Machine-learning estimates, not calculations

ML-HSE06 predicts that the nearest-neighbour configuration of a single K interstitial and Si on the Al sublattice in α-Al2O3 has a charge-conserving binding energy for Si_Al(-1) + K_i(+1) → Si_Al–K_i(0) of 1.41 eV.